Sc₅Pd₃ (space group Cmmm) | ML-r²SCAN | elastic stiffness constant C11: 136 GPa
Ge₂Br₃F (space group C2/m) | ML-r²SCAN+rVV10 shifted to the HSE06 gap | ν_d: 13.2
C₄F₄Cl₆Ga₂N₂ (space group P1̄) | ML-r²SCAN+rVV10 shifted to the HSE06 gap | ν_d: 30.3
YSb (space group P6̄2m) | ML-r²SCAN+rVV10 | product of resistivity and electron mean free path along the most favourable axis: 74 ×10⁻¹⁶ Ω m²
In₂AlAsS₃ (space group Cm) | ML-r²SCAN+rVV10 and r²SCAN | Fröhlich electron-phonon coupling parameter for holes: 1.48
YIr₂/N-terminated diamond (001) | ML-r²SCAN with HSE06 band edges (remark: this method failed a lab check) | E_F − E_v at the interface: 1.76 eV
Ca₂RhAgN (space group P4/mmm) | ML-r²SCAN | predicted band gap with SOC: 0.00 eV
Eu₄GaO (space group P2₁/m) | ML-r²SCAN | V/N: 27.9 Å^3/atom